Neural-network predictions for known or invented materials.

1. amorphous Zr₀.₃₅Si₀.₃₃Ca₀.₃₂O₁.₆₈: ML-r²SCAN+rVV10 (remark: a learned potential made the glass) mass density 3.7 g/cm3